ML-r²SCAN+rVV10 shifted to the HSE06 gap predicts that AsSbSr3 (P21/c) has an estimated absorption edge offset above Eg of 0.182 eV.

ML-r²SCAN shifted to the HSE06 gap predicts that RbNaPtF6 (P312) has an estimated absorption edge offset above Eg of 0.141 eV.

ML-r²SCAN+U shifted to the HSE06 gap predicts that Fe2Na9O24P4V3 (F-43m) has an estimated absorption edge offset above Eg of 0.083 eV.

ML-r²SCAN+U shifted to the HSE06 gap predicts that CaF14MnRa2V2 (C2/c) has an estimated absorption edge offset above Eg of 0.529 eV.

ML-r²SCAN shifted to the HSE06 gap predicts that Cs3F6Yb (Fm-3) has an estimated absorption edge offset above Eg of 2.185 eV.

ML-r²SCAN shifted to the HSE06 gap gives CaGePbS5 (C2/c) an estimated absorption edge offset above Eg of 0.225 eV.

ML-r²SCAN+rVV10 shifted to the HSE06 gap predicts that CsGeRbSTe2 (C2/m) has an estimated absorption edge offset above Eg of 0.346 eV.

ML-r²SCAN+rVV10 shifted to the HSE06 gap gives C4H12BeN (P21/c) an estimated absorption edge offset above Eg of 0.158 eV.

ML-r²SCAN shifted to the HSE06 gap predicts that KNaZrF6 (P-31c) has an estimated absorption edge offset above Eg of 0.072 eV.

ML-r²SCAN shifted to the HSE06 gap predicts that Y5NbCr6O28 (P21/c) has an estimated absorption edge offset above Eg of 0.101 eV.

ML-r²SCAN+rVV10 shifted to the HSE06 gap predicts that Sn2GeI6 (P3112) has an estimated absorption edge offset above Eg of 0.238 eV.

ML-r²SCAN+rVV10 shifted to the HSE06 gap gives Ca3STe2 (P-3m1) an estimated absorption edge offset above Eg of 1.063 eV.

ML-r²SCAN+rVV10 shifted to the HSE06 gap predicts that K6O7Pb (Immm) has an estimated absorption edge offset above Eg of 0.298 eV.

ML-r²SCAN+rVV10 shifted to the HSE06 gap predicts that AgB8Hf2In5O24 (R-3) has an estimated absorption edge offset above Eg of 0.969 eV.

ML-r²SCAN shifted to the HSE06 gap gives ordered K0.5Na0.5BeP (P-3m1) an estimated absorption edge offset above Eg of 0.652 eV.

ML-r²SCAN shifted to the HSE06 gap predicts that Li2PuI6 (R-3m) has an estimated absorption edge offset above Eg of 0.133 eV.

ML-r²SCAN shifted to the HSE06 gap gives Ba9O25V6Zn (P1) an estimated absorption edge offset above Eg of 0.054 eV.

ML-r²SCAN+U+rVV10 shifted to the HSE06 gap predicts that Cl25Ir3Mo2Ni3 (P-3) has an estimated absorption edge offset above Eg of 0.048 eV.

ML-r²SCAN shifted to the HSE06 gap predicts that ordered Ba0.5Sr0.5Sb5As5 (P-42m) has an estimated absorption edge offset above Eg of 0.412 eV.

ML-r²SCAN+U+rVV10 shifted to the HSE06 gap gives Br12CdMn5 (C2/m) an estimated absorption edge offset above Eg of 0.619 eV.

ML-r²SCAN+rVV10 shifted to the HSE06 gap gives N10H12O3 (P-1) an estimated absorption edge offset above Eg of 0.078 eV.

ML-r²SCAN shifted to the HSE06 gap gives AlBaNdO4 (P212121) (remark: 4f levels left out) an estimated absorption edge offset above Eg of 0.131 eV.

ML-r²SCAN shifted to the HSE06 gap predicts that Zn2PdHfO6 (P21/c) has an estimated absorption edge offset above Eg of 0.130 eV.

ML-r²SCAN+rVV10 shifted to the HSE06 gap gives FO5Rb2Zr (I4mm) an estimated absorption edge offset above Eg of 0.190 eV.

ML-r²SCAN shifted to the HSE06 gap predicts that O4RbY (P21/c) has an estimated absorption edge offset above Eg of 0.216 eV.

ML-r²SCAN+U shifted to the HSE06 gap gives Al2F9Mo (P-3m1) an estimated absorption edge offset above Eg of 0.886 eV.

ML-r²SCAN+rVV10 shifted to the HSE06 gap gives Ca3CdLi3PaSe8 (P1) an estimated absorption edge offset above Eg of 0.228 eV.

ML-r²SCAN+U shifted to the HSE06 gap predicts that Pb2CoTeO6 (P-1) has an estimated absorption edge offset above Eg of 0.528 eV.

ML-r²SCAN+rVV10 shifted to the HSE06 gap gives HI2Np (P63/mmc) an estimated absorption edge offset above Eg of 0.070 eV.

ML-r²SCAN shifted to the HSE06 gap gives MgMoNaO6Y (P21) an estimated absorption edge offset above Eg of 0.090 eV.

ML-r²SCAN+rVV10 shifted to the HSE06 gap gives C16H11ClN2O4 (P-1) an estimated absorption edge offset above Eg of 0.055 eV.

ML-r²SCAN shifted to the HSE06 gap + spin-orbit coupling gives K4S5U (I4) an estimated absorption edge offset above Eg of 0.118 eV.